- junction between In0.8125Ga0.1875As0.5625P0.4375 and AlP, strained to InP (110): ML-HSE06+SOC (remark: this method failed a lab check) hole barrier from the first layer into the second layer 0.52 eV
- junction between InP and In0.1875Al0.8125As0.875Sb0.125, strained to InP (001): ML-HSE06+SOC (remark: this method failed a lab check) hole barrier from the first layer into the second layer -0.25 eV
- junction between In0.25Ga0.75As0.6875Sb0.3125 and In0.125Al0.75Ga0.125As0.6875Sb0.3125, strained to InP (001): ML-HSE06+SOC (remark: this method failed a lab check) hole barrier from the first layer into the second layer 0.37 eV
- junction between Al0.375Ga0.625As0.3125P0.375Sb0.3125 and CdMgS (Cd content 12.5%), strained to GaAs (110): ML-HSE06+SOC (remark: this method failed a lab check) hole barrier from the first layer into the second layer 2.54 eV
- junction between GaSb and InGaP (In content 93.75%), strained to AlAs0.1875P0.8125 (001): ML-HSE06+SOC (remark: this method failed a lab check) hole barrier from the first layer into the second layer 1.46 eV
- junction between GaSb and InAlAs (In content 18.75%), strained to InP (001): ML-HSE06+SOC (remark: this method failed a lab check) hole barrier from the first layer into the second layer 1.22 eV
- junction between In0.3125Ga0.6875P0.125Sb0.875 and MgS, strained to Al0.75Ga0.25Sb (110): ML-HSE06+SOC (remark: this method failed a lab check) hole barrier from the first layer into the second layer 2.42 eV
- junction between GaAsP (P content 87.5%) and HgZnS (Hg content 18.75%), strained to GaP (001): ML-HSE06+SOC (remark: this method failed a lab check) hole barrier from the first layer into the second layer 0.84 eV
- junction between AlGaP (Al content 62.5%) and InGaAs (In content 31.25%), strained to InAs (001): ML-HSE06+SOC (remark: this method failed a lab check) hole barrier from the first layer into the second layer -0.38 eV
- junction between InAs and In0.3125Al0.6875As0.4375Sb0.5625, strained to InAs0.3125P0.6875 (001): ML-HSE06+SOC (remark: this method failed a lab check) hole barrier from the first layer into the second layer -0.15 eV
- junction between InGaP (In content 50%) and In0.5625Al0.4375As0.5P0.5, strained to InP (001): ML-HSE06+SOC (remark: this method failed a lab check) hole barrier from the first layer into the second layer 0.13 eV
- In0.9375Ga0.0625As/In0.625Ga0.375As0.5P0.5 on InP(001): ML-HSE06+SOC (remark: this method failed a lab check) hole barrier from the first layer into the second layer 0.29 eV
- junction between AlAs and Al0.875Ga0.125As0.3125P0.6875, strained to GaAs (001): ML-HSE06+SOC (remark: this method failed a lab check) hole barrier from the first layer into the second layer 0.15 eV
- AlAs0.5625P0.4375/Al0.0625Ga0.9375P0.875Sb0.125 on GaAs(001): ML-HSE06+SOC (remark: this method failed a lab check) hole barrier from the first layer into the second layer -0.63 eV
- Si0.15625Ge0.71875Sn0.125/Si0.03125Ge0.96875 on Si(001): ML-HSE06+SOC (remark: this method failed a lab check) hole barrier from the first layer into the second layer 0.14 eV
- junction between InAlP (In content 12.5%) and ZnSTe (Te content 37.5%), strained to GaAs (001): ML-HSE06+SOC (remark: this method failed a lab check) hole barrier from the first layer into the second layer -0.33 eV
- junction between ZnCdSe (Zn content 68.75%) and ZnSeTe (Te content 31.25%), strained to MgS0.4375Se0.5625 (001): ML-HSE06+SOC (remark: this method failed a lab check) hole barrier from the first layer into the second layer -0.44 eV
- InAs/In0.5625Al0.4375As0.5625P0.4375 on GaSb(001): ML-HSE06+SOC (remark: this method failed a lab check) hole barrier from the first layer into the second layer 0.15 eV
- junction between GaAsSb (Sb content 56.25%) and InGaP (In content 93.75%), strained to GaAs (001): ML-HSE06+SOC (remark: this method failed a lab check) hole barrier from the first layer into the second layer 1.01 eV
- junction between Al0.125Ga0.875As0.5625Sb0.4375 and In0.5625Al0.4375As0.75P0.25, strained to Ge (110): ML-HSE06+SOC (remark: this method failed a lab check) hole barrier from the first layer into the second layer 0.69 eV
- junction between Al0.1875Ga0.8125As0.875P0.125 and In0.3125Ga0.6875As0.0625P0.9375, strained to GaAs (001): ML-HSE06+SOC (remark: this method failed a lab check) hole barrier from the first layer into the second layer 0.23 eV
- junction between InGaAs (In content 12.5%) and GaPSb (Sb content 31.25%), strained to GaAs (001): ML-HSE06+SOC (remark: this method failed a lab check) hole barrier from the first layer into the second layer -0.11 eV
- In0.375Ga0.625As0.6875Sb0.3125/In0.4375Al0.5625As0.6875Sb0.3125 on InP(001): ML-HSE06+SOC (remark: this method failed a lab check) hole barrier from the first layer into the second layer 0.23 eV
- junction between InAlP (In content 25%) and ZnCdSe (Zn content 81.25%), strained to InP (001): ML-HSE06+SOC (remark: this method failed a lab check) hole barrier from the first layer into the second layer 0.22 eV